Neural-network predictions for materials that may not exist (not simulated directly):

When Tl2Bi4Se2O13 (Amm2) is calculated with ML-r2SCAN, the r2SCAN gap without SOC is 2.9 eV.
We ran ML-r2SCAN on HfSi3S8 (P21) and found that its r2SCAN gap without SOC is 2.2 eV.
When C14H12W2O2 (Pc) is calculated with ML-r2SCAN, the r2SCAN gap without SOC is 2.2 eV.
We ran ML-r2SCAN on Na4BaP2 (R-3m) and found that its r2SCAN gap without SOC is 1.3 eV.
When La4N2Te3 (P2) is calculated with ML-r2SCAN, the r2SCAN gap without SOC is 1.5 eV.
When Ge12H16O3 (P-1) is calculated with ML-r2SCAN, the r2SCAN gap without SOC is 2.2 eV.
We ran ML-r2SCAN on C12H12CaN12 (P-1) and found that its r2SCAN gap without SOC is 4.3 eV.
We ran ML-r2SCAN on CuSn3P6W2O28 (R3m) and found that its r2SCAN gap without SOC is 1.2 eV.
When Ac2Zr3(PO4)6 (R3) is calculated with ML-r2SCAN, the r2SCAN gap without SOC is 5.2 eV.
We ran ML-r2SCAN on Ba2CaH6 (Fm-3m) and found that its r2SCAN gap without SOC is 2.7 eV.
When Sr5Ca3Se8 (R-3m) is calculated with ML-r2SCAN, the r2SCAN gap without SOC is 2.6 eV.
When FrRbGa2Cl8 (R-3) is calculated with ML-r2SCAN, the r2SCAN gap without SOC is 5.3 eV.
When Cu3ZrSe3 (P-1) is calculated with ML-r2SCAN, the r2SCAN gap without SOC is 0.3 eV.
We ran ML-r2SCAN on InSi2Sb (P41212) and found that its r2SCAN gap without SOC is 0.6 eV.
When Sr2TmTaO6 (Imm2) is calculated with ML-r2SCAN (remark: 4f levels left out), the r2SCAN gap without SOC is 4.2 eV.
When C10H10F2P2O4 (P21) is calculated with ML-r2SCAN, the r2SCAN gap without SOC is 4.1 eV.
When Na2Ca(SeO3)2 (R-3m) is calculated with ML-r2SCAN, the r2SCAN gap without SOC is 4.8 eV.
We ran ML-r2SCAN on RbAgTiO3 (Ibca) and found that its r2SCAN gap without SOC is 2.8 eV.
When K2LiRhCl6 (P-3m1) is calculated with ML-r2SCAN, the r2SCAN gap without SOC is 2.0 eV.
We ran ML-r2SCAN on CaBiSe2F (P4/nmm) and found that its r2SCAN gap without SOC is 0.8 eV.
We ran ML-r2SCAN on KTlCeBr6 (P42nm) and found that its r2SCAN gap without SOC is 0.9 eV.
When ordered Mg0.4Cd0.6Se (I-4m2) is calculated with ML-r2SCAN, the r2SCAN gap without SOC is 1.8 eV.
We ran ML-r2SCAN on Rb2C2O4 (P21/c) and found that its r2SCAN gap without SOC is 4.5 eV.
When TbVSe2S2 (P-1) is calculated with ML-r2SCAN (remark: 4f levels left out), the r2SCAN gap without SOC is 1.1 eV.
We ran ML-r2SCAN on F12H12Cl2N2O3 (P-1) and found that its r2SCAN gap without SOC is 4.6 eV.
We ran ML-r2SCAN on SrMgB2O5 (P21/c) and found that its r2SCAN gap without SOC is 5.5 eV.
We ran ML-r2SCAN on Lu3Al5O12 (Ia-3d) and found that its r2SCAN gap without SOC is 5.4 eV.
We ran ML-r2SCAN on Ge18H15N5O (P-1) and found that its r2SCAN gap without SOC is 1.5 eV.
We ran ML-r2SCAN on Na4BaAs2 (R-3m) and found that its r2SCAN gap without SOC is 1.1 eV.
When C15H14FeO4 (Cc) is calculated with ML-r2SCAN, the r2SCAN gap without SOC is 3.2 eV.
When GaSiPSe (P3m1) is calculated with ML-r2SCAN, the r2SCAN gap without SOC is 1.1 eV.
When CuH6C5INO2 (P-1) is calculated with ML-r2SCAN, the r2SCAN gap without SOC is 1.2 eV.